Surrogate-model predictions

1. Ge (space group Fd-3m), C on interstitial sites with charge +2, diamond-cubic: ML-predicted r2SCAN rate-limiting migration barrier 0.65 eV
2. SiC (space group P63mc), Fe migration by the vacancy mechanism, 4H, on C's site, paired with a vacancy of C, charge -2: ML-predicted r2SCAN energy barrier for diffusion (excluding formation) 3.9 eV
3. WSe2 (space group P63/mmc), Ga atom at an interstitial site carrying total charge +1, bulk 2H: ML-estimated r2SCAN migration barrier 1.46 eV
4. TiO2, I_O–V_O pair [+3], anatase: ML-estimated r2SCAN hopping barrier for long-range diffusion 2.25 eV
5. CdTe (space group F-43m), vacancy-mediated tungsten diffusion, zinc-blende, on Cd's site, paired with a vacancy of Cd, charge -2: ML-estimated HSE06 migration enthalpy 1.76 eV
6. rhombohedral YOF, mobile interstitial Mn in the +3 charge state: ML-r2SCAN hopping barrier for long-range diffusion 1.76 eV
7. ZrO2 (space group P21/c), As migration by the interstitial mechanism, monoclinic, charge +1: estimated HSE06 kinetic barrier to long-range diffusion 2.74 eV
8. YF3, Sn(i) with charge +2, orthorhombic: ML-r2SCAN long-range migration barrier 1.37 eV
9. Sc2O3 (space group Ia-3), Sb interstitial carrying total charge +3, bixbyite: ML-r2SCAN kinetic barrier to long-range diffusion 1.83 eV
10. θ-Al2O3, vacancy-assisted P on O sites (with V_O) in the -1 charge state: ML-r2SCAN rate-limiting migration barrier 4.37 eV
11. C (space group Fd-3m), Si_C–V_C pair in charge state 0, diamond-cubic: estimated r2SCAN activation energy for migration 8.33 eV
12. HfSiO4, interstitial Mn with charge +3, zircon-type: estimated r2SCAN long-range migration barrier 0.66 eV
13. SnO (space group P4/nmm), migration of interstitial beryllium, tetragonal, charge +2: ML-predicted HSE06 diffusion barrier 0.76 eV
14. zinc-blende ZnSe, P on interstitial sites with charge -1: surrogate r2SCAN long-range migration barrier 0.83 eV
15. GeO2 (space group P3121), migration of interstitial cobalt, α-quartz, charge +3: estimated r2SCAN migration barrier 0.5 eV
16. ZnS (space group F-43m), mobile interstitial Pd carrying total charge +2, zinc-blende: ML-predicted HSE06 migration energy 0.75 eV
17. SnO2, interstitial Br in the -1 charge state, rutile: ML-estimated r2SCAN migration barrier 0.36 eV
18. ZnTe, Cr(i) carrying total charge +3, zinc-blende: ML-r2SCAN long-range migration barrier 1.16 eV
19. GaN, diffusing S interstitials [+2], wurtzite: surrogate r2SCAN energy barrier for diffusion (excluding formation) 1.28 eV
20. SiO2, interstitial Pd carrying total charge +2, α-quartz: estimated r2SCAN migration barrier 0.53 eV
21. Al (space group Fm-3m), I hopping via vacancies, fcc, on Al's site, paired with a vacancy of Al: ML-r2SCAN rate-limiting migration barrier 1.18 eV
22. bcc Ta, I_Ta–V_Ta pair: ML-predicted r2SCAN kinetic barrier to long-range diffusion 1.22 eV
23. TiSi2, substitutional Hf on the Si sublattice diffusing with a Si vacancy, C54: ML-predicted r2SCAN hopping barrier for long-range diffusion 1.68 eV
24. NiSi, Na_Ni–V_Ni complex, orthorhombic: estimated r2SCAN long-range migration barrier 2.61 eV
25. In2O3, mobile interstitial Mo [+3], bixbyite: estimated r2SCAN migration energy 1.76 eV
26. BAs (space group F-43m), Cr on interstitial sites [0], zinc-blende: surrogate HSE06 migration barrier 2.26 eV
27. LaAlO3 (space group R-3c), Y migration by the interstitial mechanism, rhombohedral, charge +3: ML-estimated HSE06 migration barrier 1.84 eV
28. Si (space group Fd-3m), interstitial Fe with charge +2, diamond-cubic: ML-estimated r2SCAN hopping barrier for long-range diffusion 0.77 eV
29. La2O3 (space group P-3m1), Ta interstitial in the +4 charge state, hexagonal: ML-HSE06 migration barrier 1.76 eV
30. MgO, N interstitial [+3], rock-salt: estimated r2SCAN migration barrier 1.36 eV
31. Y3Al5O12 (space group Ia-3d), Hf on interstitial sites in charge state +4, garnet: ML-predicted r2SCAN energy barrier for diffusion (excluding formation) 1.74 eV
32. rhombohedral LiTaO3, +4 state of Hf on interstitial sites: ML-HSE06 migration energy 3.34 eV